Approximate values from a learned model for materials that may not exist (not simulated directly):

ML-r2SCAN meta-GGA run on monoclinic InNa5S4 in P2_1/m finished: high-frequency dielectric constant = 3.69
ML-r2SCAN meta-GGA run on largely disordered Ba3Mg on amorphous HfO2 (remark: a learned potential made the glass; this method failed a lab check) finished: effective work function (EWF) = 3.25 eV
ML-r2SCAN meta-GGA run on amorphous silicon aluminum tantalum oxide (Al/(Si+Al+Ta) = 0.22, Ta/(Si+Al+Ta) = 0.12) (remark: a learned potential made the glass) finished: formation energy = -2.94 eV atom⁻¹
ML-r2SCAN meta-GGA run on cubic ReGaNb9Sr2O7 in Fm-3m finished: estimated band gap = 0.00 eV
ML-r2SCAN+rVV10 with HSE06 band edges run on cubic sodium chloride (100)/orthorhombic ruthenium diphosphide (101) interface finished: valence band offset (film relative to the substrate) = -3.08 eV
ML-r2SCAN meta-GGA run on Ga5SiN2 in Immm, (103) surface finished: work function φ = 4.23 eV
ML-r2SCAN+rVV10 run on Ca3NiPbHf5Ti5SnO28 in P1 finished: bulk elastic modulus = 169 GPa
ML-r2SCAN with HSE06 band edges run on orthorhombic BiLuO3 in Pnma, erbium replacing bismuth, at the chemical potential limit most favorable to the defect (remark: further charges may be stable) finished: ΔHf (EF = E_VBM + Eg/2) = 0.55 eV
ML-r2SCAN+rVV10 with HSE06 band edges run on rhombohedral ZnPdF6(01-12)/trigonal lanthanum oxide (0001) interface finished: valence band offset (film relative to the substrate) = -2.69 eV
ML-r2SCAN meta-GGA run on amorphous silicon tantalum oxide (Si0.76Ta0.24O2.12) (remark: a learned potential made the glass) finished: estimated band gap including tail states = 4.26 eV
ML-r2SCAN meta-GGA run on rhombohedral PtCoO3 in R-3 (remark: without LO-TO splitting) finished: maximum zone-center phonon frequency (no LO-TO splitting) = 636 cm-1
ML-r2SCAN+rVV10 run on CH8N10 in P-1 finished: modulus of rigidity (G) = 6.9 GPa
ML-G0W0 with spin-orbit coupling run on trigonal PbIn2SrCsFrBr12 in P312 finished: estimated band gap = 4.93 eV
ML-r2SCAN+rVV10 run on monoclinic Ge12H18O5 in Pc finished: formation energy = -0.34 eV atom⁻¹
ML-r2SCAN meta-GGA run on monoclinic TaNaTeO6 in Pm finished: electron effective mass = 0.64 m₀
ML-r2SCAN+rVV10 run on a-As-Se-Te (32 at.% Se and 16 at.% Te, balance As) (remark: a learned potential made the glass) finished: formation energy = 0.05 eV atom⁻¹